Estimated by a model fitted to DFT

discandium carbide (01-11) deposited on AuZn(100) | estimated r²SCAN+rVV10 | work of separation 2.68 J/m²
HoMg(100) deposited on silver(111) | estimated r²SCAN+rVV10 | work of separation 2.22 J/m²
P42/nmc Nb4O5(101) on P-1 Bi4O7(010) | estimated r²SCAN+rVV10 (remark: this method failed a lab check: work of separation) | work of separation 3.37 J/m²
I4/mmm Pt2Si(112) on P21/c MoO2(10-1) | estimated r²SCAN+rVV10 | work of separation 1.12 J/m²
HfIr3(100) deposited on orthorhombic strontium zirconate (010) | estimated r²SCAN+rVV10 (remark: this method failed a lab check: work of separation) | work of separation 2.88 J/m²
AlB2-type yttrium disilicide (10-11) deposited on calcium tungstate (001) | estimated r²SCAN+rVV10 (remark: this method failed a lab check: work of separation) | work of separation 0.54 J/m²
dihafnium sulfide (10-12) deposited on rhombohedral germanium telluride (11-20) | estimated r²SCAN+rVV10 (remark: this method failed a lab check: work of separation) | work of separation 2.58 J/m²
bcc tungsten(110) deposited on tantalum phosphide (103) | estimated r²SCAN+rVV10 | work of separation 4.35 J/m²